{"formula": "chalcopyrite MgGeAs2(100)/rhombohedral NaYS2(10-14) junction", "xc": "ML-r2SCAN+rVV10 with HSE06 band edges", "VBM of MgGeAs2 relative to NaYS2 [eV]": 1.9}
{"formula": "trigonal SnSe2(0001)/cubic AlSb(110) junction, fit 2", "xc": "ML-r2SCAN+rVV10 with HSE06 band edges", "VBM of SnSe2 relative to AlSb [eV]": -0.6}
{"formula": "cubic MgAl2O4(100)/rhombohedral NaYS2(0001) junction", "xc": "ML-r2SCAN+rVV10 with HSE06 band edges", "VBM of MgAl2O4 relative to NaYS2 [eV]": -2.5}
{"formula": "tetragonal PbTiO3(210)/rhombohedral Bi2Te2S(0001) junction", "xc": "ML-r2SCAN+rVV10 with HSE06 band edges", "VBM of PbTiO3 relative to Bi2Te2S [eV]": -0.3}
{"formula": "cubic C(111)/cubic InP(110) junction", "xc": "ML-r2SCAN+rVV10 with HSE06 band edges", "VBM of C relative to InP [eV]": 0.0}
{"formula": "zircon-type TbAsO4(110)/B1 LiF(100) junction", "xc": "ML-r2SCAN+rVV10 with HSE06 band edges", "remark": "4f levels left out", "VBM of TbAsO4 relative to LiF [eV]": 1.5}
{"formula": "cubic CsF(100)/cubic LaP(100) junction", "xc": "ML-r2SCAN+rVV10 with HSE06 band edges", "VBM of CsF relative to LaP [eV]": -5.6}
{"formula": "Ia-3 La2O3(110) on I-43d Bi4Ge3O12(100)", "xc": "ML-r2SCAN+rVV10 with HSE06 band edges", "VBM of La2O3 relative to Bi4Ge3O12 [eV]": 0.5}
{"formula": "tetragonal CaMoO4(101)/tetragonal BiOF(001) junction", "xc": "ML-r2SCAN+rVV10 with HSE06 band edges", "VBM of CaMoO4 relative to BiOF [eV]": 0.2}
{"formula": "pyrochlore-type La2Zr2O7(110)/monoclinic HfS3(001) junction, fit 2", "xc": "ML-r2SCAN+rVV10 with HSE06 band edges", "VBM of La2Zr2O7 relative to HfS3 [eV]": 0.1}
{"formula": "cubic Rb2Se(110)/monoclinic TaON(111) junction", "xc": "ML-r2SCAN+rVV10 with HSE06 band edges", "VBM of Rb2Se relative to TaON [eV]": 1.1}
{"formula": "cubic MgS(100)/rhombohedral MnTiO3(01-12) junction, fit 2", "xc": "ML-r2SCAN+rVV10 with HSE06 band edges", "VBM of MgS relative to MnTiO3 [eV]": -0.1}